melt-quenched amorphous indium boron oxynitride (B/(In+B) = 0.09, N/(N+O) = 0.7) by ML-r2SCAN with HSE06's shift (remark: a learned potential made the glass; this method failed a lab check) => estimated E_Tauc 1.5 eV
tetragonal BiOCl(001) with a cubic Pd₃Sn(111) overlayer by ML-r2SCAN+rVV10 (remark: this method failed a lab check) => separation work 0.4 J m-2
(010)-oriented orthorhombic Al1 Ba1 Ga2 Si1 surface in Imm2, no. 44 by ML-DFT-r2SCAN => surface energy per unit area 0.7 J m-2
SrIn2GeN4 in R-3 by ML-r2SCAN+rVV10 => formation energy -0.4 eV/atom
I-42d SiO2(101) on R-3m KLaO2(10-14) by ML-r2SCAN+rVV10 with HSE06 band edges => valence band offset ΔE_v (positive if lower in KLaO₂) -3.4 eV
(20-1)-oriented monoclinic Bi4 Mn1 Te7 surface in C2/m, no. 12 by ML-DFT-r2SCAN => ionization potential 5.0 eV
(10-1)-oriented monoclinic C3 N2 Y6 surface in C2/m, no. 12 by ML-RPBE => E_ads(N) from RPBE -1.5 eV
cubic Ba16 O15 S1 in Im-3m, no. 229, S vacancy hopping, ion charge: 1, path: the easiest by ML-r2SCAN on a learned potential's paths => activation barrier for hopping 1.7 eV
tetragonal Sb4 Te1 Y5 in I4/m, no. 87 by ML-r2SCAN+rVV10 => estimated electronic band gap 0.0 eV
Cr(110) deposited on B-terminated W₂B(001) by ML-r2SCAN+rVV10 (remark: this method failed a lab check) => ideal work of separation (W_sep) 4.9 J m-2
trigonal SrZn₂As₂(10-11) on top of perovskite YScO₃(100) by ML-r2SCAN+rVV10 with HSE06 band edges => valence band offset ΔE_v (positive if lower in YScO₃) 3.6 eV
Pd2O(AsO4) in I41/amd, (001) surface by ML-DFT-r2SCAN => E_vac − E_F 6.1 eV
orthorhombic GeS(100) contacted by WC-type MoP(10-11) by ML-r2SCAN+rVV10 with HSE06 band edges (remark: this method failed a lab check) => Schottky barrier height for electrons 0.7 eV
monoclinic Bi1 F5 Mg1 in C2/c, no. 15 by ML-DFT-r2SCAN (remark: without LO-TO splitting) => highest optical phonon frequency at Γ 537 cm-1
orthorhombic Au5 Ca6 Ge1 in Cmmm, no. 65, v_{Ge}⁰, in the germanium-rich limit by ML-DFT-r2SCAN => energy of formation 1.1 eV
melt-quenched amorphous Zr₀.₄₃Lu₀.₃₈Si₀.₁₉O₁.₈₁ by ML-r2SCAN+rVV10 (remark: a learned potential made the glass) => Young's modulus of elasticity 116 GPa